Estimated by a model fitted to DFT

[surrogate HSE06] ZnS (space group F-43m), Pt migration by the interstitial mechanism, zinc-blende, charge +1: migration enthalpy = 0.42 eV